Estimates, from a fitted model

Table. ML-estimated refractive index.
Rb₀.₉₆Cs₀.₀₄LuSe₂ 2.33
CdCl3Na 1.68
PbZr0.59Ti0.41O3 2.48
KH(CO)₂ 1.58
In₂.₅₅Fe₀.₄₅S₄ 2.71
Zn₀.₉₇Mg₀.₀₁₄Fe₀.₀₁Ca₀.₀₀₅₈Ba₀.₀₀₀₂SiO₃ 1.73
Y₀.₃Yb₀.₇PO₄ 1.72
Cs₂Sn₂O₅ 1.80
Ca₀.₀₅Cd₀.₉₅F₂ 1.57
Zr₀.₉₆Sc₀.₀₄O₁.₈₉₃ 2.22
PbPt₂S₆ 3.81
Rb₂NiF₄ 1.45
Be₂ZrO₄ 1.92
H₂RhIF₁₀ 1.58
N₂H₈GeCl₆ 1.64
KSc(SiO₃)₂ 1.67
LiAlH2TiO5 1.83
K₂CuBr₄(Na₂O)₂ 1.65
CsAgC₂N₂ 1.52
Mn₃SI₃Br (space group P2₁/m) 2.18
Rb₂NaLuI₆ (space group Fm3̄m) 1.86
RbCoCdCl6 1.71
CuTi₀.₈Mn₀.₂O₃ 2.61
(NH₄)₂PdCl₆ 1.77
Na₃AgFeF₆ 1.45
B₂MoO₆ 1.87
FeH₂SeO₅ 1.86
NH₄FeF₃ 1.48
Ba₀.₁₈Mn₄LuCu₂.₈₂O₁₂ 3.18
Zn₃Ga₂Si₆O₁₈ 1.64
AlGaCO 2.39
SmYO3 2.02